Q: What does ML-r2SCAN+rVV10 give for the (001) surface of C9H10O3 [P21]?
A: The ionization potential (IP) is 5.46 eV.